Provenance: each value below was estimated by a machine-learned model emulating the named method, and none was calculated or measured. Some random noise has been added.

Our ML-predicted r2SCAN estimate of the best-site segregation energy (interface minus semiconductor interior) for C on the Si sublattice located at the Si(001)/Cd boundary (remark: an idealized interface) is about -0.17 eV.
System: S on a host lattice site at the plane of contact between Y and Ge(111) (remark: an idealized interface); functional: ML-predicted r2SCAN; bulk-to-interface segregation energy: about -4.9 eV.
With exchange and correlation described by ML-predicted r2SCAN, the segregation energy (energy change on moving the dopant from inside the semiconductor to its most stable interface site) for one Ga atom in place of a host Si atom at the plane of contact between Rh2Sb and Si(110) (remark: an idealized interface) is -0.31 eV.
Note that the ML-predicted r2SCAN dopant segregation energy (best interface site relative to the semiconductor interior, negative if the interface is preferred) for a single Al interstitial where YZn3 meets Si(110) (remark: an idealized interface) is about -1.8 eV.
The dopant segregation energy (best interface site relative to the semiconductor interior, negative if the interface is preferred) obtained with ML-predicted r2SCAN for an interstitial N atom in the interfacial region of EuSi2 (ThSi2 type)/Si(110) (remark: an idealized interface) is -3.3 eV.
For N at an interstitial site at an interface site in the ZrMo2 (relaxed from COD 1522745)/SiGe(001) stack (remark: an idealized interface), the minimum segregation energy (interface minus semiconductor interior, at the most favourable site) expected from ML-predicted r2SCAN is about -3.1 eV.
Next is the ZrGe/Si(001) interface with one Al atom in an interstitial position (remark: an idealized interface), where ML-predicted r2SCAN puts the interface segregation energy (referenced to the dopant inside the semiconductor, negative if the best interface site attracts it) at about -3.25 eV.
In ML-predicted r2SCAN, the interface segregation energy (referenced to the dopant inside the semiconductor, negative if the best interface site attracts it) associated with a single Au interstitial at the interface of Si(001) with an overlayer of AuAl2 (remark: an idealized interface) is -2.1 eV.
Estimated solute segregation energy (energy with the dopant at its preferred interface site less that with it in the semiconductor) for interstitial F in the interfacial region of Bi (arsenic type)/Si(111) (remark: an idealized interface) (ML-predicted r2SCAN): -2.5 eV.
Going by ML-predicted r2SCAN, the segregation energy per dopant atom for Ge on the Si sublattice in the interfacial region of Cr3Si/Si(001) (remark: an idealized interface) should be 0.3 eV.
For the LaZn (relaxed from COD 9008827)/Si(001) interface with Ag at an interstitial site (remark: an idealized interface), the segregation energy (best interface site versus semiconductor bulk, negative values favour pile-up) expected from ML-predicted r2SCAN is -2.2 eV.
The table lists the ML-predicted r2SCAN segregation energy (best interface site versus semiconductor bulk, negative values favour pile-up) for interstitial Pd at the interface of Si(001) with an overlayer of amorphous Al0.6Nd0.4O1.5 (remark: an idealized interface; a learned potential made the glass) as about -0.18 eV.
For amorphous Zn0.7Zr0.3O1.3 on Si(001) with a single Cu interstitial at the interface (remark: an idealized interface; a learned potential made the glass), the ML-predicted r2SCAN interface segregation energy (referenced to the dopant inside the semiconductor, negative if the best interface site attracts it) is about -1.3 eV.
For a single Au interstitial at an interface site in the Pb/Si(111) stack (remark: an idealized interface), ML-predicted r2SCAN gives the dopant segregation energy (best interface site relative to the semiconductor interior, negative if the interface is preferred) as about -2.55 eV.
Question: For one Ru atom in an interstitial position at the buried interface of Zn-covered Si(110) (remark: an idealized interface), what is the dopant segregation energy in ML-predicted r2SCAN? Answer: -1.8 eV.
